Values estimated by a neural network for possibly hypothetical materials (not simulated directly)

| Compound | Space group | Case | Functional | Remark | Result |
|---|---|---|---|---|---|
| Nb<sub>4</sub>TaC<sub>5</sub> | I4/m | - | ML-GGA-PBEsol | - | formation energy -0.65 eV/atom |
| K<sub>8</sub>HfTe<sub>6</sub> | R-3 | - | ML-r²SCAN | - | hole mass 4.6 m_e |
| SrCaCu(AsO<sub>4</sub>)<sub>2</sub> | P-1 | - | ML-r²SCAN | - | hole mass 16.1 m_e |
| LiCuMnGeO<sub>4</sub> | I-4 | - | ML-HSE06 | - | electronic permittivity 3.64 |
| Ba<sub>5</sub>In<sub>6</sub>Ge<sub>2</sub>P<sub>10</sub> | P2 | - | ML-r²SCAN | - | static dielectric constant 19.7 |
| Y<sub>2</sub>PdS<sub>6</sub>(10-17) surface | R-3 | - | ML-r2SCAN+D4 | - | surface energy 0.42 J/m2 |
| Hf<sub>3</sub>Nb<sub>2</sub>MoBe<sub>4</sub> | P2/m | - | ML-r²SCAN | - | bulk modulus 145 GPa |
| CaWO<sub>4</sub> | P2/c | neutral O vacancy (VO), O-rich limit | ML-r²SCAN | - | formation energy 5.38 eV |
| Sr<sub>4</sub>Co<sub>3</sub>Sb<sub>8</sub> | P-42m | - | ML-r2SCAN+rVV10 | - | shear modulus 27.8 GPa |
| PtCrGeO6 | P42nm | - | ML-HSE06, on the structure from r2SCAN | - | electronic permittivity in HSE06 8.4 |
| ScTa2FeC4 | R-3m | - | ML-r²SCAN | - | bulk modulus 260 GPa |
| Cu<sub>2</sub>TiO<sub>5</sub>(110) surface | Cmcm | - | ML-r²SCAN | - | surface energy 0.62 J/m2 |
| Pbcn Mo2C(010) on Fm-3m Cu(111) | - | - | ML-r2SCAN+rVV10 | this method failed a lab check | work of separation 3.60 J/m² |
| C2/c Nb2O5(001) on Pnma LaRhO3(001) | - | - | ML-r2SCAN+rVV10 with HSE06 band edges | - | valence offset (film less substrate) -1.71 eV |
| Al24SnGe4ReO48 | C2/m | - | ML-r²SCAN | - | bulk modulus 198 GPa |
| PbSe (110) grown on Pr<sub>2</sub>O<sub>2</sub>S (0001) | - | - | ML-r2SCAN+rVV10 with HSE06 band edges | 4f levels left out | valence offset (film less substrate) 1.37 eV |
| ZnSnSe<sub>3</sub> | C222<sub>1</sub> | - | ML-r2SCAN+rVV10, without spin-orbit coupling, averaged at 300 K, over all directions | - | mean hole mass 0.76 mₑ |
| Sb<sub>2</sub>Te<sub>3</sub> (0001) grown on SrCaSi (100) | - | - | ML-r2SCAN+rVV10 with HSE06 band edges | - | valence offset (film less substrate) -0.22 eV |
| largely disordered SrTa on amorphous ZrO2 | - | - | ML-r²SCAN | a learned potential made the glass; this method failed a lab check | effective work function 3.48 eV |
| Ba<sub>3</sub>GeP<sub>3</sub> | P2<sub>1</sub>/c | temperature: 300 K | ML-r2SCAN+rVV10 | - | isotopically pure lattice thermal conductivity 0.97 W/(m K) |
| NaBTiO<sub>4</sub> | P2<sub>1</sub>/c | - | ML-r2SCAN+rVV10 | - | predicted band gap 3.77 eV |
| film of Cu (111) on rutile-structured TiO<sub>2</sub> (100) | - | - | ML-r2SCAN+rVV10 with HSE06 band edges | - | electron barrier 0.28 eV |
| ZnAl<sub>4</sub>Se<sub>7</sub> | Pm | - | ML-G0W0 with spin-orbit coupling | - | predicted band gap 3.55 eV |
| AcMnPtO6 | P312 | neutral Mn vacancy, Mn-rich | ML-r²SCAN | - | formation energy 8.00 eV |